Rough figures, taken from calculations and perturbed at random

According to approximate HSE06, the Be-Sc pair (Be_Ga–Sc_Ga) in GaN has a binding energy (positive if they attract) (Be_Ga(0) + Sc_Ga(0) → Be_Ga–Sc_Ga(0)) of 0.25 eV.
At the approximate HSE06 level, Ti on Hf's site next to interstitial O in monoclinic HfO2 [P21/c] shows a binding energy (positive if they attract) (Ti_Hf(0) + O_i(+1) → Ti_Hf–O_i(+1)) of 0.3 eV.
According to approximate HSE06, the B-Ga pair (B_Si–Ga_Si) in zinc-blende Si₀.₅Ge₀.₅ (ordered arrangement of the alloy atoms) (remark: B_Si–Ga_Si(-2) can rearrange into a lower defect; B_Si(-1) can rearrange into a lower defect) has a binding energy (positive if they attract) (between neutral defects) of -0.39 eV.
According to approximate HSE06, the F-vacancy pair (F_O–V_Si) in quartz (SiO₂) [P3₂21, No. 154] (remark: the host may rearrange around F_O(0)) has a binding energy (positive if they attract) (between neutral defects) of 5.09 eV.
At the approximate HSE06 level, Ga on Hf's site next to La on Zr's site in HfZrO4 [Pc] (an ordered alloy) (remark: the host may rearrange around Ga_Hf–La_Zr(0)) shows a binding energy (positive if they attract) (Ga_Hf(0) + La_Zr(0) → Ga_Hf–La_Zr(0)) of 1.45 eV.
According to approximate HSE06, the Mg-C pair (Mg_Si–Cᵢ) in 4H-SiC (remark: Mg_Si–C_i can rearrange into a lower defect) has a binding energy (positive if they attract) (between neutral defects) of 3.95 eV.
At the approximate HSE06 level, F on O's site next to Sc on Mg's site in MgO [Fm-3m] shows a binding energy (positive if they attract) (F_O(+1) + Sc_Mg(+1) → F_O–Sc_Mg(+2)) of -0.74 eV.
According to approximate HSE06, the C-C pair (C_N–C_N) in AlN has a binding energy (positive if they attract) (between neutral defects) of 0.03 eV.